Values estimated by a neural network (not calculations):

ML-r²SCAN run on LaGdO3 (Pnma) finished: highest longitudinal phonon frequency at gamma = 589 cm-1
ML-r²SCAN run on LiRu2Si2 (Amm2) finished: interband ε2 (3 eV) = 11.8
ML-HSE run on RbTaN2 (I-42d) finished: reflectance below the gap = 0.135
ML-r²SCAN run on YAgGe (P6_3mc) finished: longitudinal sound speed = 4.67 km/s
ML-r²SCAN run on MoCr3Cu4 (I4/mmm) finished: resistivity times mean free path along worst axis = 41.3 ×10⁻¹⁶ Ω m²
ML-r²SCAN run on Ca2Mg(BO3)2 (R-3m) finished: electron density of states mass = 0.65 m_e
ML-r2SCAN+U+rVV10 run on Rb2LiFeCl6 (Fm-3m) finished: distance to the next conduction band of its spin = 0.05 eV
ML-r²SCAN run on MnZnIr2 (P4/mmm) finished: Debye temperature = 373 K
ML-r2SCAN+rVV10 and r2SCAN run on BaTe2F10 (C2/c) finished: strongest infrared line's intensity = 600 km/mol
ML-r2SCAN+rVV10 run on BaCaZnTe3 (Cmcm) finished: estimated gap slope with log volume = 2.03 eV
ML-r²SCAN run on Ca2Zn3Al (Cm) finished: reflectance (dip in reflectance) = 59.6 %
ML-r2SCAN+SOC run on Li5TcO6 (C2/m) finished: conduction spin splitting coefficient α = 0.0000 eV Å
ML-r2SCAN+rVV10 run on Ba10CoNiP4 (I4/mcm) finished: log moment slope with log volume = 0.89
ML-r²SCAN run on Fe6ZnP4 (Amm2) finished: mean sound speed = 3.74 km/s
ML-r2SCAN+rVV10 run on cubic Au(100)/orthorhombic Y3GaO6(110) finished: interface dipole = 1.37 eV
ML-r²SCAN run on Zr3Pd4Sb2As2 (I-42m) finished: size of hydrostatic d = 0.01 pC/N